# Approximate values from a learned model for possibly hypothetical materials

| crystal | method | n-type Schottky barrier height [eV] |
|---|---|---|
| Fe(110)/Sr-terminated orthorhombic perovskite-structured SrHfO3(010) | ML-r2SCAN+rVV10 with HSE06 band edges | 1.9 |
| W(110)/rock salt-structured NaCl(110) | ML-r2SCAN+rVV10 with HSE06 band edges | 2.1 |
| Zr(0001)/wolframite-structured InTaO4(010) | ML-r2SCAN+rVV10 with HSE06 band edges | 1.1 |
| Ir(001)/lithium niobate-structured LiTaO3(10−10) | ML-r2SCAN+rVV10 with HSE06 band edges | 1.9 |
| RuAl(110) on CaF2(111) (fluorite structure) | ML-r2SCAN+rVV10 with HSE06 band edges | 3.6 |
| Ir(001) on La2SiO5(−101) (X1 oxyorthosilicate structure) | ML-r2SCAN+rVV10 with HSE06 band edges | 3.4 |
| Sc(0001)/fluorite-structured CaF2(111) | ML-r2SCAN+rVV10 with HSE06 band edges | 2.0 |
| Ru(0001)/trigonal boria-structured B2O3(01−11) | ML-r2SCAN+rVV10 with HSE06 band edges | 3.4 |
| Al3Sc(111)/ilmenite-structured MgTiO3(0001) | ML-r2SCAN+rVV10 with HSE06 band edges | 0.9 |
| Pb(111)/bixbyite-structured Y2O3(110) | ML-r2SCAN+rVV10 with HSE06 band edges | 2.4 |
| Pt(111)/SiO2(111) (α-cristobalite type) | ML-r2SCAN+rVV10 with HSE06 band edges | 5.6 |
| Mg(0001)/rock salt-structured SrO(001) | ML-r2SCAN+rVV10 with HSE06 band edges | 1.4 |
| NiAl(110)/rutile-structured SnO2(110) | ML-r2SCAN+rVV10 with HSE06 band edges | -0.3 |
| CuAu(101)/Ga2O3(11−20) (corundum type) | ML-r2SCAN+rVV10 with HSE06 band edges | 0.9 |
| Au(111) on KCl(001) (rock salt structure) | ML-r2SCAN+rVV10 with HSE06 band edges | 3.8 |
| Tl(0001) on AlPO4(10−12) (berlinite structure) | ML-r2SCAN+rVV10 with HSE06 band edges | 2.0 |